Properties predicted by machine learning for real and hypothetical materials (not first-principles results)

| Compound | Symmetry | Functional | Result |
|---|---|---|---|
| monoclinic LiNp2RhF14 | No. 9 | ML-r²SCAN | effective hole mass 38 m_e |
| cubic CsNbP2 | No. 227 | ML-r²SCAN, averaged at 300 K, over all directions | mean hole effective mass mh* 0.40 m_e |
| monoclinic Ba2YSbO6 | No. 12 | ML-r²SCAN | effective hole mass 2.66 m_e |
| Al3Mo2H14Au3 | Fmm2 | ML-r²SCAN | effective hole mass 0.91 m_e |
| triclinic C8H8Cl3N3O4S2 | No. 2 | ML-r²SCAN+rVV10 | effective hole mass 8.8 m_e |
| cubic C7H13BO4 | No. 223 | ML-r²SCAN+rVV10 | effective hole mass 6.6 m_e |
| triclinic C16H26Ga2N2O8 | No. 1 | ML-r²SCAN+rVV10 | effective hole mass 10.6 m_e |
| orthorhombic K2TiTe3 | No. 36 | ML-r²SCAN+rVV10 | effective hole mass 1.01 m_e |